Task: estimate the ML-r²SCAN result for RbBaBiSeO6 (P4/nmm).
Answer: B0 108 GPa